Properties predicted by machine learning for known or invented materials (not calculations).

Compound & Space group & System & Functional & Remark & Result \\
\hline
Y3Pt4Sn4 & Immm & Y_i migration, path: the easiest & ML-r2SCAN on a learned potential's paths & - & migration energy ΔE_m 1.1 eV \\
Fe2V(PO4)3 & C2/c & - & ML-r2SCAN+U & without LO-TO splitting & highest Γ-point phonon frequency 1195 cm^-1 \\
Cd4SeS3 & R3m & In at the Cd position (In_Cd) & ML-r2SCAN+rVV10 with HSE06 band edges & further charges may be stable & (0/+1) level relative to the valence band maximum 1.7 eV \\
Rb3Au2Br & I213 & - & ML-HSE06+D3 & - & ΔH_f -0.8 eV per atom \\
metallic silver (Ag) & Fm-3m & isolated Ga solute atom & ML-r²SCAN & - & heat of solution ΔH_sol from the pure element 0.0 eV \\
CeNdS2 & R-3m & - & ML-r2SCAN+rVV10 & - & plasma frequency ω_p 4.0 eV \\
YbPdAu2 & Cmcm & - & ML-r²SCAN & - & predicted E_gap 0.0 eV \\
Hf4Sc7Ta4N4O5 & P4/mmm & - & ML-r2SCAN, quasi-harmonic to first order & - & mean linear thermal expansion coefficient at room temperature from r2SCAN 7 ppm/°C \\
amorphous La75Si25 oxynitride with 5% N & - & - & ML-r²SCAN & a learned potential made the glass & dielectric constant κ (static) 21 \\
PbTi2O6 & C2/m & H at an interstitial site (H_i) & ML-HSE06 & further charges may be stable & (0/+1) level relative to the valence band maximum 2.2 eV \\
monolayer antimonene on Ir(110) & - & - & ML-r2SCAN+rVV10 & - & work of separation without relaxation 3.7 J m-2 \\
Au(001) on a rhombohedral perovskite-type LaAlO3(11−20) substrate & - & - & ML-r2SCAN+rVV10 with HSE06 band edges & - & barrier height Φ_Bn 2.0 eV \\